Machine-learning estimates, not calculations

| Compound | Functional | Remark | Work of separation [J/m²] |
|---|---|---|---|
| P63/mmc Re(10-11) on R-3m RbLuS2(10-11) | ML-r2SCAN+rVV10 | this method failed a lab check: work of separation | 1.15 |
| C2/m NbTe2(10-1) on Cmcm ZrSi(001) | ML-r2SCAN+rVV10 | - | 1.05 |
| LaZn (100) [Pm-3m]/KPrS2 (0001) [R-3m] | ML-r2SCAN+rVV10 | this method failed a lab check: work of separation | 0.38 |
| Fm-3m Au(111) on P63/mmc Co(0001) | ML-r2SCAN+rVV10 | - | 2.97 |
| Co2MnGe (111) [Fm-3m]/CeO2 (111) [Fm-3m] | ML-r2SCAN+rVV10 | this method failed a lab check: work of separation | 2.73 |
| Pm-3m Ti3AlC(100) on I-4 Ni3P(110) | ML-r2SCAN+rVV10 | - | 3.85 |
| Pb (111)–LaInO3 (100) (orthorhombic perovskite structure) interface | ML-r2SCAN+rVV10 | this method failed a lab check: a work of adhesion's change between two substrates | 0.82 |
| PdCoO2 (01-15) [R-3m]/TaGe2 (0001) [P6222] | ML-r2SCAN+rVV10 | - | 2.95 |
| P3121 GeO2(10-11) on P21/m HfS3(001) | ML-r2SCAN+rVV10 | - | 0.29 |
| CrO2 (110) [P42/mnm]/CdZnTe2 (100) [P-4m2] [zincblende (110)] | ML-r2SCAN+rVV10 | this method failed a lab check: work of separation | 1 |
| Fd-3m HfW2(100) on I-4 ZnGa2Se4(001) | ML-r2SCAN+rVV10 | this method failed a lab check: work of separation | 3.88 |
| Pm-3m FeNi3(111) on P63/mmc AuSn(0001) | ML-r2SCAN+rVV10 | - | 2.74 |
| Fm-3m Ir2P(110) on Pm-3m MgPd(100) | ML-r2SCAN+rVV10 | - | 3.19 |
| TaSb2 (10-1) [C2/m]/Ir (110) [Fm-3m] | ML-r2SCAN+rVV10 | - | 3.4 |
| In (110) [I4/mmm]/BaMg2Sb2 (10-11) [P-3m1] | ML-r2SCAN+rVV10 | this method failed a lab check: work of separation | 0.63 |
| Ti(0001) on B-ended ZrB2(0001) (aluminium diboride structure) | ML-r2SCAN+rVV10 | this method has passed no lab check, and failed one on pairs that react | 7.07 |
| Ni3S2 (10-11) [R32]/Cu3NbS4 (100) [P-43m] | ML-r2SCAN+rVV10 | this method failed a lab check: work of separation | 1.18 |
| Mo5Si3 (110) [I4/mcm]/Na3P (0001) [P63/mmc] | ML-r2SCAN+rVV10 | this method failed a lab check: work of separation | 1.22 |
| Ti (10-11) [P63/mmc]/MnSb (10-11) [P63/mmc] | ML-r2SCAN+rVV10 | - | 3.54 |
| Ti (0001) [P63/mmc]/Pd2B (101) [Pnnm] | ML-r2SCAN+rVV10 | - | 4.67 |
| TaNi2 (112) [I4/mmm]/LiI (110) [Fm-3m] | ML-r2SCAN+rVV10 | this method failed a lab check: work of separation | 0.88 |
| NbRu (111) [P4/mmm]/Gd2BiO2 (103) [I4/mmm] | ML-r2SCAN+rVV10 | - | 2.6 |
| W(110) on LiCl(001) (rock salt structure) | ML-r2SCAN+rVV10 | this method failed a lab check: a work of adhesion's change between two substrates | 0.36 |
| TaN (11-20) [P-6m2]/VB (010) [Cmcm] | ML-r2SCAN+rVV10 | - | 5.21 |